Surrogate-model predictions

Within ML-HSE06, Sn substituting for Hf next to Ta on the Hf site in ferroelectric orthorhombic HfO2 is found to have a stabilization energy of the pair in Sn_Hf(-2) + Ta_Hf(-1) → Sn_Hf–Ta_Hf(-3) of -0.05 eV.